CuPd(110) on MoSi2(110) (molybdenum disilicide structure) by ML-r²SCAN+rVV10 (remark: this method failed a lab check) -> W_sep 3.81 J m-2
La2Ag3In [Fmmm], (001) surface plane by ML-r2SCAN -> electron work function 3.24 eV